formula	symmetry	theory	estimated energy gap [eV]
Ba3SnO	Pm-3m	ML-QSGW	0.21
cubic Fe₁₈Co₃₅Al₁₁	#229	ML-HSE06	0.00
triclinic C₁₆H₁₄Br₆O	#2	ML-HSE06	4.09
triclinic Ag₂CuSiO₄	#1	ML-HSE06	2.14